# Neural-network predictions for materials that may not exist (not first-principles results)

crystal & symmetry & theory & below-gap reflectance \\
\hline
orthorhombic RbRaFeO$_{3}$ & Cmce & ML-HSE06 & 0.091 \\